Machine-learning estimates for materials that may not exist.

| Crystal | Functional | Remark | Young's modulus [GPa] |
|---|---|---|---|
| a-H0.47C0.29Si0.12O0.12 (2.254 g/cm3) | ML-r2SCAN+rVV10 | a learned potential made the glass | 122 |
| Ta0.65P0.15Zr0.14Hf0.06 metallic glass | ML-r2SCAN meta-GGA | a learned potential made the glass; the modulus is about 15% above a fully relaxed glass's | 148 |
| a-Te0.43Sn0.24S0.18As0.15 | ML-r2SCAN+rVV10 | a learned potential made the glass | 22.7 |
| a-Zn0.51Si0.4Sb0.09 | ML-r2SCAN+rVV10 | a learned potential made the glass | 73 |
| a-B0.58C0.42 (1.772 g/cm3) | ML-r2SCAN+rVV10 | a learned potential made the glass | 177 |
| Ca0.52Ni0.48 metallic glass (2.564 g/cm3) | ML-r2SCAN+rVV10 | a learned potential made the glass | 45.6 |
| amorphous Ti48Al52 at 2.297 g/cm³ | ML-r2SCAN+rVV10 | a learned potential made the glass | 124 |
| a-In0.54Ca0.46O1.27 | ML-r2SCAN+rVV10 | a learned potential made the glass | 88 |